Estimates, from a fitted model

Columns: ML-estimated ΔH_f [eV atom⁻¹]; ML-estimated average atomic volume [Å³]; ML-estimated modulus of rigidity [GPa]
MnBrO2F2: -1.46 15.2 15.9
KAg3SbH6F15: -1.85 12.7 7.4
VEu2 (I4/mmm, #139): 0.08 32 12.8
digold trisulfide (Au2S3) (Fdd2, #43): 0.03 22 12.7
Cu3AgB4: 0.08 10.1 71
GeBMo: -0.32 12.1 149
Cu4.4W8.6: 0.13 14.6 115
TmSrCsCS5: -1.52 26 15.0
SnErCr2: -0.28 18.9 44.5
Co2La: -0.10 16.9 26.5
Sb1.6As2.4 (R-3m, #166): -0.05 25 28.9
Er6Ho2Eu3O15: -3.80 14.5 65
In3Mg5: -0.13 23 14.6
Si3P4: -0.23 19.0 44.2
CeSbBr6: -1.44 34 8.1
GaY2: -0.56 26 32.5
CsLuO2: -2.96 17.7 47.4
Li3As7: -0.34 22 18.1
Rh4O: -0.18 12.9 85
CuPtO2: -0.67 11.5 51
Cd3K3Ge3N7: -0.16 15.6 44.4
Hg3Hf: -0.14 21 27.9
Mo2CrN3 (Immm, #71): -0.56 9.5 181
RhSi2: -0.50 14.7 49.0
Cl2O5 (P2_1/c, #14): -0.03 15.8 7.2
Ru3La4: -0.26 25 17.9
Ir2AlZr2Li5O12: -2.42 10.0 57
Hg3Co: 0.10 19.1 18.6
rubidium tetrabromopalladate(II) (Rb2PdBr4): -1.41 37 6.4
SiHBr5: -0.78 31 4.04
BaCS2 (R-3m, #166): -1.18 25 12.6
GaBaSiBr9: -1.43 33 6.8